compound, symmetry, method, mass density [g/cm^3]
ErCu4Zn8, I4/mmm, ML-DFT-r2SCAN, 8.50